At the ML-DD-r2SCANH with spin-orbit coupling level, CsKNaSb (space group P-3m1) shows an estimated energy band gap of 1.36 eV.
At the ML-r2SCAN+rVV10 level, glassy Al0.85Ti0.15O0.56N0.68 (remark: a learned potential made the glass) shows a Young's modulus of 192 GPa.
According to ML-r2SCAN+rVV10, α-In2Se3 monolayer (tetrahedral In down) on a TiN (110) electrode has a work of separation without relaxation of 2.77 J m⁻².
According to ML-r2SCAN+rVV10, glassy ZnO-HfO2-In2O3 (18.3 mol% HfO2 and 7.5 mol% In2O3, balance ZnO) (remark: a learned potential made the glass) has a per-atom formation energy of -2.05 eV per atom.
According to ML-r2SCAN+rVV10, GaSc4Zn5 (space group R-3m) has a bulk elastic modulus of 90 GPa.
At the ML-r2SCAN+rVV10 with HSE06 band edges level, Ge4As2Te7 (0001) (R-3m) on top of Sb2Te3 (0001) (R-3m) shows a valence band offset of the film with respect to the substrate of 0.26 eV.
According to ML-r2SCAN, the (10-11) surface of YGa2In (space group P63/mmc) has a surface formation energy of 0.92 J m⁻².
At the ML-r2SCANh level, monoclinic BaMg7Zn16S24 (space group Pm) shows a heat of formation of -1.26 eV per atom.
According to ML-r2SCAN+rVV10, monoclinic SnH24C28S4N22 (space group P2_1/c) has a hole mass of 10.2 m_e.
At the ML-r2SCAN level, Fe3Ru on amorphous HfSiO4 (remark: a learned potential made the glass; this method failed a lab check) shows an effective work function (EWF) of 4.51 eV.
According to ML-r2SCAN+rVV10, orthorhombic Ag2HgGeS4 (space group Pmn2_1) has a conduction-band effective mass of 0.143 m_e.
According to ML-r2SCAN+rVV10, monoclinic Tl2Ti4O9 (space group C2/m) has a conduction-band effective mass of 2.9 m_e.
According to ML-HSE06 + SOC, the Al0.0625Ga0.9375As0.5P0.0625Sb0.4375–GaAsSb (Sb fraction 0.125) heterointerface, pseudomorphic on InP(001) (remark: this method failed a lab check) has a conduction band offset of the second layer with respect to the first layer of -0.30 eV.
According to ML-HSE06 + SOC, the InGaP (In fraction 0.125)–AlAsP (P fraction 0.5625) heterointerface, pseudomorphic on GaP(001) (remark: this method failed a lab check) has a conduction band offset of the second layer with respect to the first layer of -0.54 eV.
According to ML-r2SCAN+rVV10, trigonal RbCuPtS3 (space group P-31m) (absolute temperature 300 K) has a phonon thermal conductivity of the isotopically pure crystal of 4.1 W m-1 K-1.
According to ML-r2SCAN, monoclinic Ta2NiSi2 (space group C2/m) has a plasma frequency of 2.12 eV.
At the ML-r2SCAN level, the tetragonal BaRhPdCdPb (102) surface (space group P4/nmm) shows an electron work function of 3.38 eV.
At the ML-HSE06 level, the cubic sodium tetraselenoantimonate (110) surface (space group I-43m) (from the bulk band edges) shows an ionization potential of 4.90 eV.
At the ML-r2SCAN level, amorphous Al85Mg10Hf5 oxide (remark: a learned potential made the glass) shows a static dielectric constant of 9.2.
At the ML-r2SCAN level, Te in Cu at 850 K shows a grain boundary segregation free energy of -0.92 eV.
According to ML-r2SCAN, monoclinic Bi2Sb2TeSe5 (space group Pm) has a high-frequency dielectric constant ε_∞ (r2SCAN) of 18.6.
At the ML-r2SCAN+rVV10 level, tetragonal Cs2NpTe2Sn (space group P4/nmm) shows a heat of formation of -1.04 eV per atom.
At the ML-r2SCAN+rVV10 level, a neutral Sb monovacancy in rhombohedral CsHfSbTe (space group R3m) (in the antimony-rich limit) shows a formation energy of 2.81 eV.
According to ML-r2SCAN, trigonal Ag5Cl (space group P-3m1) has an estimated energy band gap of 0.00 eV.
At the ML-r2SCAN+rVV10 level, a Mg2NF (001) (I4_1/amd)/CuRhO2 (01-12) (R-3m) junction (remark: this method failed a lab check) shows an ideal work of separation of 1.76 J m⁻².
At the ML-r2SCAN level, monoclinic Ti5TaC6 (space group C2/m) shows a heat of formation of -0.99 eV per atom.
According to ML-r2SCAN, tetragonal Ti4VCN4 (space group I4/mmm) has an estimated energy band gap of 0.00 eV.
According to ML-r2SCAN, the a-SiO2/a-HfO2 heterostructure with a ternary oxide interlayer of 50 cation% In and 50 cation% W (remark: a learned potential made the glass; this method failed a lab check; the HfO2 is largely crystalline) has a ΔV_th of -0.205 V.
At the ML-r2SCAN level, the hexagonal HfZrSi (10-10) surface (space group P-62m) shows a surface formation energy of 2.28 J m⁻².
At the ML-r2SCAN+rVV10 with HSE06 band edges level, BaB2Se6 (001) (Cmce) on top of Sr3P4 (010) (Fdd2) shows a valence band offset of the film with respect to the substrate of -1.29 eV.
According to ML-HSE06, Si on N's site in Hf2(CN2)N2 (space group P-3m1) (remark: further charges may be stable) has a (0/−1) CTL above the VBM of 2.23 eV.
According to ML-r2SCAN+rVV10 with HSE06 band edges, Ba3V2O8 (0001) (R-3m) on top of SrCaGe (001) (Pnma) has a valence band offset of the film with respect to the substrate of -4.82 eV.